ML estimates for materials that may not exist

We ran ML-r2SCAN+rVV10 on Pd(111) on LiGaO2(010) (β-NaFeO2 structure) (remark: this method failed a lab check) and found that its work of separation is 1.4 J/m².

We ran ML-r2SCAN+rVV10 on a-Hf0.97Si0.03O1.66N0.226 (remark: a learned potential made the glass) and found that its formation energy is -3.4 eV/atom.

When the rhombohedral CdCl2(0001)/monoclinic HfSe3(001) heterojunction is calculated with ML-r2SCAN+rVV10 with HSE06 band edges, the valence offset (film less substrate) is -3.1 eV.

When NiN3Pt4 (I-42m) is calculated with ML-r²SCAN, the estimated band gap is 0.0 eV.

We ran ML-HSE on a (10-12) slab of Zn2SrN2 (P-3m1) (from the bulk band edges) and found that its ionization potential is 3.5 eV.

When Nb2ScO4 (Pbcn) (temperature: 300) is calculated with ML-r²SCAN, the mean lattice thermal conductivity with one isotope of each element at 300 K by the Boltzmann equation in r2SCAN is 19 W/(m K).

When C13H28N2O13 (P1) is calculated with ML-r2SCAN+rVV10, the electron effective mass is 10 m_e.

When Ca2Pt4CuAl3 (P-4m2) is calculated with ML-r²SCAN, the formation energy is -1.0 eV/atom.

We ran ML-HSE on Zn3Se8O10H2 (C2/m) and found that its electronic permittivity is 3.7.

When Zr9O2N4 (P-3c1) is calculated with ML-r²SCAN, the resistivity at 300 K is 70 μΩ cm.

We ran ML-r2SCAN+rVV10 with HSE06 band edges on the interface between Os(0001) and Mg-terminated cubic perovskite-type KMgF3(001) and found that its electron barrier is 5.1 eV.

We ran ML-HSE on Y6Sb3PSe2 (C2/m) and found that its estimated band gap is 0.0 eV.

We ran an ML model of a learned potential on a-Sb18Si4Ge6Te72 and found that its density is 5.7 g/cm³.

We ran ML-r²SCAN on YMgAuO3 (P21/c) and found that its shear modulus is 43 GPa.

We ran ML-r²SCAN on Al4Ge3O12 (P2/m) and found that its electronic permittivity is 3.3.

When ordered AgBiSe0.5S1.5 (Imm2) is calculated with ML-HSE, the electronic permittivity is 14.